{"compound": "K₃SiC₄F₁₁", "space_group": "P2₁", "method": "ML-r²SCAN+rVV10", "hole mass [m₀]": 19.3}
{"compound": "C₂₁H₃₀AgF₆As", "space_group": "R3", "method": "ML-r²SCAN+rVV10", "hole mass [m₀]": 10.4}